{"compound": "K6Sr4Ni5Te5Se12O18", "space_group": "P-1", "method": "ML-r2SCAN+U", "hydrostatic pressure coefficient of the energy gap [meV/GPa]": -44}
{"compound": "Ag2YBSe4", "space_group": "P1", "method": "ML-DFT (r2SCAN)", "hydrostatic pressure coefficient of the energy gap [meV/GPa]": -46}